formula; symmetry; functional; result
Sr6ScGa(BO3)6; R-3; ML-r²SCAN; electron mass (along c) 9.9 m_e
BaCaZrSnO6; F-43m; ML-r²SCAN; predicted least direct gap 4.72 eV
LiNb(BO3)2; R-3; ML-r²SCAN; r2SCAN gap without the coupling 3.74 eV
CaReO4; Cmcm; ML-HSE; largest atomic moment 0.339 μB